Neural-network predictions for real and hypothetical materials:

At the ML-r2SCAN+rVV10 level, Br9 Ge8 O4 Tl1 [No. 85] shows an effective mass (holes) of 1.98 m_0.
At the ML-DFT-r2SCAN level, Cl8 Cs3 Te1 [No. 1] shows an effective mass (holes) of 9.7 m_0.